Machine-learning estimates, not calculations

According to ML-predicted r2SCAN+rVV10, trigonal IrGe₄ (101̄1)/δ-NbN (100) has a W_sep of 1.8 J/m².

According to ML-predicted r2SCAN+rVV10, cubic titanium carbide (100)/tetragonal Ca₄Sb₂O (001) (remark: this method failed a lab check: work of separation) has a W_sep of 0.7 J/m².

At the ML-predicted r2SCAN+rVV10 level, tetragonal niobium phosphide (001)/half-Heusler NdPdBi (110) (remark: this method failed a lab check: work of separation) shows a W_sep of 2.8 J/m².

At the ML-predicted r2SCAN+rVV10 level, P-31c Ti3O(10-11) on Cmcm ZrSi2(010) shows a W_sep of 4.5 J/m².

At the ML-predicted r2SCAN+rVV10 level, sodium chloride (110) with a titanium aluminide (101) overlayer (remark: this method failed a lab check: a work of adhesion's change between two substrates) shows a W_sep of 0.6 J/m².

According to ML-predicted r2SCAN+rVV10, 4H-CdBr₂ (0001)/rhombohedral Ba₂NF (011̄2) has a W_sep of 0.4 J/m².

At the ML-predicted r2SCAN+rVV10 level, Pm-3m HfIr3(111) on P63mc MoN(11-20) shows a W_sep of 4.5 J/m².

At the ML-predicted r2SCAN+rVV10 level, Fm-3m PtSn2(110) on P2/c YTaO4(11-1) (remark: this method failed a lab check: work of separation) shows a W_sep of 0.4 J/m².

According to ML-predicted r2SCAN+rVV10, cubic TbHg (111)/monoclinic yttrium disilicate (010) (remark: this method failed a lab check: work of separation) has a W_sep of 1.8 J/m².

According to ML-predicted r2SCAN+rVV10, fluorite thorium dioxide (110)/tetragonal BaCu₂O₂ (001) has a W_sep of 1.3 J/m².

According to ML-predicted r2SCAN+rVV10, tetragonal NbPd₃ (001)/rhombohedral lanthanum aluminate (011̄2) (remark: this method failed a lab check: work of separation) has a W_sep of 2.2 J/m².

At the ML-predicted r2SCAN+rVV10 level, Al₂SiO₅ (001) with a niobium (110) overlayer (remark: this method failed a lab check: a work of adhesion's change between two substrates) shows a W_sep of 1.6 J/m².